Machine-learning estimates, not calculations

Q: What does ML-predicted r2SCAN+rVV10 give for RbLuSe2(10-14) with a Sr3SnO(110) overlayer (remark: this method failed a lab check: work of separation)?
A: The work of separation per unit area is 0.45 J m⁻².

Task: estimate the ML-predicted r2SCAN+rVV10 result for PrOBr(001) with a V3Ge(100) overlayer (remark: this method failed a lab check: work of separation).
Answer: work of separation per unit area 0.55 J m⁻²

Task: estimate the ML-predicted r2SCAN+rVV10 result for Rh2P(110) with an Au(110) overlayer.
Answer: work of separation per unit area 2.37 J m⁻²

Task: estimate the ML-predicted r2SCAN+rVV10 result for CoAl(110) on C-ended Ti3AlC(001) (antiperovskite structure) (remark: this method has passed no lab check, and failed one on pairs that react).
Answer: interface separation energy 3.43 J m⁻²